{"formula": "intermetallic HfNb₂", "sg": "P6₃/mmc", "xc": "ML-r²SCAN", "CIE L*": 83.0}
{"formula": "Sc2AuZn", "sg": "Fm-3m", "xc": "ML-r²SCAN", "CIE L*": 67.1}
{"formula": "ZnIn₂Fe₃Ag₄Pt", "sg": "C2/m", "xc": "ML-r²SCAN", "CIE L*": 81.1}
{"formula": "ordered Ba₀.₅Ca₀.₅Ga₂", "sg": "Imm2", "xc": "ML-r²SCAN", "CIE L*": 81.9}
{"formula": "intermetallic Fe₆Ga₂Sn", "sg": "F222", "xc": "ML-r²SCAN", "CIE L*": 78.4}
{"formula": "Ga₂Ni₂RhPb₈Se₆", "sg": "C2/m", "xc": "ML-r²SCAN", "CIE L*": 75.3}
{"formula": "lanthanum iron antimonide La₂FeSb₄", "sg": "P4̄m2", "xc": "ML-r2SCAN+rVV10", "CIE L*": 70.0}
{"formula": "intermetallic Ca₁₁Al₆In₁₁Sn₆", "sg": "P6/mmm", "xc": "ML-r²SCAN", "CIE L*": 83.3}
{"formula": "CaHfSb2", "sg": "P6/mmm", "xc": "ML-r2SCAN+rVV10", "CIE L*": 65.7}
{"formula": "intermetallic NbCu₃Ga", "sg": "Cmcm", "xc": "ML-r²SCAN", "CIE L*": 76.5}
{"formula": "intermetallic YCoIn₃", "sg": "Cmcm", "xc": "ML-r²SCAN", "CIE L*": 78.1}
{"formula": "niobium tin nickel sulfide Nb₄SnNi₂S", "sg": "P4mm", "xc": "ML-r²SCAN", "CIE L*": 78.2}